Q: What does ML-r²SCAN give for tetragonal GeSi4Se4S2 in #119?
A: The lattice contribution to the thermal conductivity at room temperature (directional average, single isotope per element, r2SCAN + BTE) is 4.9 W/m·K.

Q: What does ML-r²SCAN give for orthorhombic Ba3BN3 in #51 (at 300 K)?
A: The lattice thermal conductivity κ_l in the absence of isotopic disorder is 1.54 W/m·K.